Estimates, from a fitted model

Table. ML-estimated effective mass of electrons [m₀].
Cd₁.₁₅In₁.₇Sn₀.₁₄₁Ti₀.₀₀₉O₄ | 0.221
Fe₀.₁Ba₀.₁Bi₁.₉O₃ | 1.01
InSb₀.₆₉As₀.₃₁ | 0.0163
Cd₁.₄₅In₀.₅₅Fe₀.₅₅Sn₀.₄₅O₄ | 0.328
DyGeO | 0.52
K₂H₂Pd₃O₅ | 1.99
Pb₀.₅₃Eu₀.₄₇Se | 0.182
Pb₀.₉₉Ba₀.₀₁Se | 0.051